Learned estimates of DFT results for possibly hypothetical materials

compound	space group	theory	maximum longitudinal piezoelectric voltage coefficient [mV m/N]
Sr4SbAsSe	I4mm	ML-r2SCAN+rVV10 and r2SCAN	33
Bi2CdOsO6	R3	ML-DFT-r2SCAN	139
KZn(SeO3)F	P-6c2	ML-DFT-r2SCAN	109
KCuAl2Se4	I-42m	ML-DFT-r2SCAN	20
YPoBr	Pc	ML-DFT-r2SCAN	88
WSF3	P212121	ML-r2SCAN+U and HSE06	34
AgBO2	I-42d	ML-DFT-r2SCAN	5
Ra2Si31SnPb	P21	ML-DFT-r2SCAN	11
Ca3Fe3(BO3)5	P63mc	ML-DFT-r2SCAN	18
ordered Zn0.125Mg0.875Te	F-43m	ML-r2SCAN+rVV10 and r2SCAN	47
Al4Cd3Ga2Te6Se6	I222	ML-r2SCAN+rVV10 and r2SCAN	31
K2NiP4O12	I-4	ML-DFT-r2SCAN	58